Surrogate-model predictions

cubic LaNi2 (100)/orthorhombic Sr3GeO (010)
functional: ML-predicted r2SCAN+rVV10
remark: this method failed a lab check: work of separation
work of separation: 1.8 J/m²

bcc W (100)/cubic CaSe (100)
functional: ML-predicted r2SCAN+rVV10
remark: this method failed a lab check: work of separation
work of separation: 1.29 J/m²

Fm-3m ZrB12(110) on P42/nmc HfO2(001)
functional: ML-predicted r2SCAN+rVV10
remark: this method failed a lab check: work of separation
work of separation: 2.01 J/m²

hexagonal AuSn (10-11)/tetragonal AuI (001)
functional: ML-predicted r2SCAN+rVV10
remark: this method failed a lab check: work of separation
work of separation: 0.42 J/m²